Estimates for ideal, clean interfaces

titanium monoxide (001) [C2/m] deposited on tungsten carbide (11-20) [P-6m2]
functional: ML-estimated r²SCAN+rVV10
work of separation: 3.22 J/m²

Sr2SnS4(010) [Ama2] deposited on lithium zinc phosphide (110) [F-43m]
functional: ML-estimated r²SCAN+rVV10
work of separation: 0.84 J/m²

germanium(110) [Fd-3m] deposited on copper tantalum telluride (100) [P-43m]
functional: ML-estimated r²SCAN+rVV10
work of separation: 0.73 J/m²

osmium(10-11) [P6_3/mmc] deposited on CaAgAs(10-10) [P-62m]
functional: ML-estimated r²SCAN+rVV10
remark: this method failed a lab check: work of separation
work of separation: 3.03 J/m²

nickel monosilicide (111) [Pnma] deposited on Hf3Al3C5(0001) [P6_3/mmc]
functional: ML-estimated r²SCAN+rVV10
work of separation: 3.63 J/m²

Nb3Si(110) [P4_2/n] deposited on aluminum nitride (11-20) [P6_3mc]
functional: ML-estimated r²SCAN+rVV10
remark: this method failed a lab check: work of separation
work of separation: 3.17 J/m²

Pm-3m YbHg(110) on Fd-3m Ti2C(100)
functional: ML-estimated r²SCAN+rVV10
work of separation: 2.18 J/m²

Pbam Y4C5(010) on Pmc21 AlInN2(110) [wurtzite (10-10)]
functional: ML-estimated r²SCAN+rVV10
remark: this method failed a lab check: work of separation
work of separation: 2.43 J/m²